Properties predicted by machine learning for possibly hypothetical materials (not simulated directly):

TmCsS2 (R-3m) was studied in ML-r2SCAN+rVV10, where its average phonon frequency equals 155 cm^-1.
Within ML-r2SCAN+rVV10 and r2SCAN, CuAl3P2Te2 (P-4m2) is found to have a 44 component of the elastic stiffness tensor in Voigt notation of 45.0 GPa.
Sr2AuAgP2 (P-6m2) was studied in ML-r²SCAN, where its spectral reflectance R(λ) at 550 nm equals 42.6 %.
CTe (R-3m) was studied in ML-HSE06, where its electronic dipole polarizability equals 7.5 Å³ per formula unit.
HfMg2Al3 (Cmmm) was studied in ML-r²SCAN, where its ω_p,min equals 3.96 eV.
Rb10I2Br7Cl29 (R-3) was studied in ML-r2SCAN+rVV10 shifted to the HSE06 gap, where its optical birefringence (λ → ∞) equals 0.111.
Rh53Fe (F-43m) was studied in ML-r²SCAN, where its magnetic energy difference ΔE = E_other − E_FM (lowest-energy other order) equals -1 meV per magnetic atom.
Within ML-r2SCAN+rVV10, the HfSiO4(100)/La(001) interface (remark: this method failed a lab check) is found to have a W_ad (capped at 2γ_metal) of 1.30 J/m^2.
Within ML-r²SCAN, Ti2TbK3O7 (P63/mcm) is found to have a hole density-of-states effective mass of 3.53 mₑ.
Within ML-r²SCAN, Pt7Ru5Cd2Ce (P42/mnm) is found to have a density of states at the Fermi level of 0.77 per eV per atom.
Within ML-r²SCAN, Cu2Ni4Y3 (C2/m) is found to have an absorption cross section per unit volume of a small sphere in water from 400 to 700 nm of 16.1 μm²/μm³.
Within ML-r²SCAN, Ga8Ag3Mg2 (C2/m) is found to have an absorption cross section per unit volume of a small sphere in water from 400 to 700 nm of 8.25 μm²/μm³.
Within ML-r²SCAN, TiCo3P2 (Pmc21) is found to have an imaginary part of the interband dielectric function at 1 eV of 36.3.
Within ML-r2SCAN with spin–orbit coupling, Be2C2Se5 (P21/c) is found to have an energy separation of the spin-split conduction bands of 0.0 meV.
Within ML-r²SCAN, Ni4V3As4 (Pm) is found to have a 11 component of the elastic stiffness tensor in Voigt notation of 225 GPa.
Tb3Ge2Se8Br (C2/c) was studied in ML-HSE06, where its electronic dipole polarizability equals 56.2 Å³ per formula unit.